{"compound": "Au (111) covered by Hf (101̄0), coincidence cell 3", "method": "ML-r2SCAN+rVV10", "remark": "this method failed a lab check", "ideal work of separation (W_sep) [J m⁻²]": 4.0}
{"compound": "Ag (100) covered by ZrGe₂ (010)", "method": "ML-r2SCAN+rVV10", "remark": "this method failed a lab check", "ideal work of separation (W_sep) [J m⁻²]": 2.1}
{"compound": "Pnnm NiSb2(110) on F-43m GaN(110), fit 2", "method": "ML-r2SCAN+rVV10", "remark": "this method failed a lab check", "ideal work of separation (W_sep) [J m⁻²]": 1.3}
{"compound": "P63mc GaN(10-10) on Fm-3m PbTe(100)", "method": "ML-r2SCAN+rVV10", "remark": "this method failed a lab check", "ideal work of separation (W_sep) [J m⁻²]": 0.8}
{"compound": "Al₅C₃N (0001) covered by TiAlN₂ (001) [rock salt (100)]", "method": "ML-r2SCAN+rVV10", "remark": "this method failed a lab check", "ideal work of separation (W_sep) [J m⁻²]": 1.9}
{"compound": "P2/c ScNbO4(010) on Fm-3m HfO2(110)", "method": "ML-r2SCAN+rVV10", "remark": "this method failed a lab check", "ideal work of separation (W_sep) [J m⁻²]": 2.1}
{"compound": "MoO₃ (100) covered by ZrS (001)", "method": "ML-r2SCAN+rVV10", "remark": "this method failed a lab check", "ideal work of separation (W_sep) [J m⁻²]": 1.2}
{"compound": "Sb₂S₃ (100) covered by CsPbCl₃ (110)", "method": "ML-r2SCAN+rVV10", "remark": "this method failed a lab check", "ideal work of separation (W_sep) [J m⁻²]": 0.2}